Estimated by a model fitted to DFT

{"formula": "Cmc21 Y3GaO6(110) on P4mm BaTiO3(110)", "xc": "ML-estimated r2SCAN+rVV10", "ideal work of separation (W_sep) [J m⁻²]": 1.47}
{"formula": "Ca(111) on ScN(001) (rock salt structure)", "xc": "ML-estimated r2SCAN+rVV10", "remark": "this method failed its lab check", "separation work [J m⁻²]": 0.96}
{"formula": "Fe3Al (100) [Fm-3m]/VB2 (10-12) [P6/mmm] interface", "xc": "ML-estimated r2SCAN+rVV10", "ideal work of separation (W_sep) [J m⁻²]": 5.21}
{"formula": "La (0001) [P63/mmc]/Na2HgO2 (001) [I4/mmm] interface", "xc": "ML-estimated r2SCAN+rVV10", "remark": "this method failed a lab check: work of separation", "ideal work of separation (W_sep) [J m⁻²]": 3.82}
{"formula": "NbGe2 (10-10) [P6222]/PtAs2 (110) [Pa-3] interface", "xc": "ML-estimated r2SCAN+rVV10", "remark": "this method failed a lab check: work of separation", "ideal work of separation (W_sep) [J m⁻²]": 2.33}
{"formula": "TiB2 (0001) [P6/mmm]/BaAu2O4 (110) [I41/a] interface", "xc": "ML-estimated r2SCAN+rVV10", "remark": "this method failed a lab check: work of separation", "ideal work of separation (W_sep) [J m⁻²]": 6.13}
{"formula": "LaOCl (001) [P4/nmm]/PrOI (001) [P4/nmm] interface", "xc": "ML-estimated r2SCAN+rVV10", "ideal work of separation (W_sep) [J m⁻²]": 0.38}
{"formula": "RbLuS2 (10-14) [R-3m]/KBiS2 (10-14) [R-3m] interface", "xc": "ML-estimated r2SCAN+rVV10", "ideal work of separation (W_sep) [J m⁻²]": 0.91}
{"formula": "Pm-3m Ni3Si(111) on I-42d ZnSnAs2(110)", "xc": "ML-estimated r2SCAN+rVV10", "remark": "this method failed a lab check: work of separation", "ideal work of separation (W_sep) [J m⁻²]": 2}
{"formula": "TaGe2 (10-10) [P6222]/Be (10-10) [P63/mmc] interface", "xc": "ML-estimated r2SCAN+rVV10", "ideal work of separation (W_sep) [J m⁻²]": 2.79}
{"formula": "Tl (0001) on top of BaWO4 (101) (scheelite structure)", "xc": "ML-estimated r2SCAN+rVV10", "remark": "this method failed a lab check: a work of adhesion's change between two substrates", "separation work [J m⁻²]": 0.44}
{"formula": "Fm-3m NdSb(100) on Pbam Y4C5(010)", "xc": "ML-estimated r2SCAN+rVV10", "ideal work of separation (W_sep) [J m⁻²]": 1.44}
{"formula": "KAlF4 (001) [P4/mbm]/HfO2 (010) [Pbca] interface", "xc": "ML-estimated r2SCAN+rVV10", "ideal work of separation (W_sep) [J m⁻²]": 0.32}
{"formula": "Ta2C (01-11) [P-3m1]/Al (100) [Fm-3m] interface", "xc": "ML-estimated r2SCAN+rVV10", "ideal work of separation (W_sep) [J m⁻²]": 3.11}
{"formula": "Cu (111) [Fm-3m]/PtS (001) [P42/mmc] interface", "xc": "ML-estimated r2SCAN+rVV10", "remark": "this method failed a lab check: work of separation", "ideal work of separation (W_sep) [J m⁻²]": 1.59}
{"formula": "Pt (111) [Fm-3m]/NdCuS2 (001) [P21/c] interface", "xc": "ML-estimated r2SCAN+rVV10", "remark": "this method failed a lab check: work of separation", "ideal work of separation (W_sep) [J m⁻²]": 1.93}